Surrogate-model predictions for real and hypothetical materials

| crystal | case | theory | formation energy of a close antisite pair [eV] |
|---|---|---|---|
| orthorhombic ZnAs | As_Zn–Zn_As double antisite, charge: 0 | ML-DFT (r2SCAN) | 2.32 |